Estimated by a model fitted to DFT

## Y3Al5O12 (Ia-3d), As migration by the interstitial mechanism, garnet, charge +5
ML-estimated HSE results
migration barrier: 1.67 eV

## SiC (P63mc), titanium–vacancy pair moving on the carbon sublattice, 4H, q=+2
estimated HSE results
migration barrier: 5.79 eV

## CoSi2 (Fm-3m), chromium–vacancy pair moving on the cobalt sublattice, fluorite-type
estimated r²SCAN results
migration barrier: 2.53 eV

## BN (F-43m), I migration by the interstitial mechanism, zinc-blende, charge -1
surrogate r²SCAN results
migration barrier: 2.77 eV

## Al2O3 (R-3c), Ta migration by the interstitial mechanism, corundum, charge +1
ML-estimated r²SCAN results
migration barrier: 2.8 eV

## HfO2 (Pca21), interstitial indium diffusion, polar orthorhombic, q=+3
ML-r²SCAN results
migration barrier: 2.09 eV

## Sc2O3 (Ia-3), interstitial manganese diffusion, bixbyite, q=+3
ML-r²SCAN results
migration barrier: 1.34 eV

## GaSb (F-43m), Pt migration by the interstitial mechanism, zinc-blende, charge 0
ML-r²SCAN results
migration barrier: 0.54 eV